{"formula": "Co3Zn2Al2La8Si3", "sg": "C2/m", "xc": "ML-DFT-r2SCAN", "estimated band gap Eg [eV]": 0.00}